These calculated values have been blurred a little, so none is exact

With approximate HSE06, we obtain for the N_O-N_O pair in θ-Al2O3 (space group C2/m) a binding energy (Fermi level at the conduction band's bottom) of -1.14 eV.